monoclinic Rb3Sr2PbI3Cl18 (C2/m) by ML-DFT-HSE06 => predicted band gap 3.16 eV
orthorhombic C8H8Cl4P4Pt (Cmce) by ML-DFT-HSE06 => predicted band gap 3.47 eV